Estimated by a model fitted to DFT

ML-r2SCAN gives iron interstitial migration in polar orthorhombic HfO<sub>2</sub> (space group Pca2<sub>1</sub>, No. 29) (q = +3) a migration barrier of 3.01 eV.